Estimates, from a fitted model

For each compound: ML-estimated energy gap [eV]; ML-estimated Debye temperature [K]; ML-estimated bulk modulus [gigapascals]; ML-estimated highest Γ-point phonon frequency [THz]
Zn$_{3}$Pr$_{4}$Ca$_{3}$Se$_{3}$O$_{9}$ = 3.3 343 90 17.2
Ga0.4Al0.6BiTe3 = 0.43 159 30 9.02
Tl2Cr2S7 = 1.2 206 31 13.9
CdCO$_{2}$ = 3.7 290 63 44.4
CsTi2Br3 = 1.4 157 18 7.45
Fe$_{2}$Ga$_{2}$TiSe$_{7}$ = 0.71 229 44 10.00
In$_{2}$CuSe$_{0.28}$S$_{3.22}$ = 1.5 252 58 10.1
In$_{0.8}$Ga$_{0.2}$Al$_{4}$Sb$_{5}$ [R3m] = 1.3 270 55 10.2